ML estimates for materials that may not exist (not simulated directly)

Calculations on TiTa2Fe3 [P4/mmm] with ML-DFT-r2SCAN yield a smallest principal Drude plasma energy ħω_p of 4.3 eV.
Calculations on LaBI4 [C2/m] with ML-r²SCAN+rVV10 yield an energy difference between the first and second conduction bands of 0.6 eV.
With ML-DFT-r2SCAN, we obtain for La6Zr4Cu10Sn5 [C2/m] a reflectivity (633 nm) of 51 %.
Calculations on Fe20Ir59 [P1] with ML-DFT-r2SCAN yield an absolute DOS spin polarization at EF of 0 %.